Estimates for ideal, clean interfaces

| Formula | Method | Work of separation (WoS) [J/m^2] |
|---|---|---|
| I4/m Ti5Se4(110) on Pm-3m LaSn3(111) | ML-r2SCAN+rVV10 | 0.98 |